{"compound": "CaZn2N2", "space_group": "P-3m1", "system": "(0001) surface", "method": "ML-r2SCAN meta-GGA", "E_vac − E_VBM [eV]": 3.9}
{"compound": "SrCaTi₂Te₆(010) slab", "space_group": "Pbcn", "method": "ML-r2SCAN meta-GGA", "E_vac − E_VBM [eV]": 4.9}
{"compound": "DyCl3", "space_group": "Cmcm", "system": "(010) surface", "method": "ML-r²SCAN+rVV10", "remark": "4f levels left out", "E_vac − E_VBM [eV]": 8.0}
{"compound": "Li₃V(PO₄)₂(101) slab", "space_group": "P1̄", "method": "ML-r²SCAN+U", "E_vac − E_VBM [eV]": 4.9}
{"compound": "Na₂NHSO₃(110) slab", "space_group": "Pccn", "method": "ML-r2SCAN meta-GGA", "E_vac − E_VBM [eV]": 5.7}
{"compound": "B₂Mo₄O₁₅(100) slab", "space_group": "P2₁/c", "method": "ML-r2SCAN meta-GGA", "E_vac − E_VBM [eV]": 8.7}
{"compound": "SnS(010) slab", "space_group": "Cmcm", "method": "ML-r²SCAN+rVV10", "E_vac − E_VBM [eV]": 4.5}
{"compound": "Sr₂Ca(SeO₄)F₄(210) slab", "space_group": "Pmma", "method": "ML-r2SCAN meta-GGA", "E_vac − E_VBM [eV]": 6.9}